Estimates from a network trained on simulations for known or invented materials (not calculations)

We ran ML-r2SCAN+rVV10 on R-3m MgAl2Se4(0001) on I4/mmm Ba2SnO4(001) (remark: this method failed a lab check) and found that its interfacial work of separation is 0.3 J/m². When a rutile-type RuO2(100)/rhombohedral Bi(0001) stack is calculated with ML-r2SCAN+rVV10 (remark: this method failed a lab check), the interfacial work of separation is 0.8 J/m². When a trigonal HfSe2(0001)/cubic BAs(111)B stack is calculated with ML-r2SCAN+rVV10 (remark: this method failed a lab check), the interfacial work of separation is 0.3 J/m². We ran ML-r2SCAN+rVV10 on a monoclinic Al2O3(100)/cubic Na2S(111) stack (remark: this method failed a lab check) and found that its interfacial work of separation is 0.4 J/m². We ran ML-r2SCAN+rVV10 on I4/mmm VNi3(001) on C2/c Lu2SiO5(20-1), fit 2 (remark: this method failed a lab check) and found that its interfacial work of separation is 1.8 J/m². When an orthorhombic KO(010)/orthorhombic P2O5(100) stack is calculated with ML-r2SCAN+rVV10 (remark: this method failed a lab check), the interfacial work of separation is 0.3 J/m². We ran ML-r2SCAN+rVV10 on a tetragonal Mn3Ga(100)/face-centered cubic Al(110) stack, fit 2 (remark: this method failed a lab check) and found that its interfacial work of separation is 2.8 J/m². When a bcc Cr(100)/cubic Si(100) stack is calculated with ML-r2SCAN+rVV10 (remark: this method failed a lab check), the interfacial work of separation is 3.0 J/m². When a t-ZrO2(100)/orthorhombic MoP2(010) stack is calculated with ML-r2SCAN+rVV10 (remark: this method failed a lab check), the interfacial work of separation is 1.0 J/m². When a rhombohedral Al2O3(0001)/tetragonal WO3(001) stack is calculated with ML-r2SCAN+rVV10 (remark: this method failed a lab check), the interfacial work of separation is 0.6 J/m². When a wolframite-type ZnWO4(010)/cubic GeTe(100) stack is calculated with ML-r2SCAN+rVV10 (remark: this method failed a lab check), the interfacial work of separation is 0.4 J/m². We ran ML-r2SCAN+rVV10 on a hexagonal VB2(10-12)/NiHCl(001) [P4/nmm] stack (remark: this method failed a lab check) and found that its interfacial work of separation is 1.1 J/m².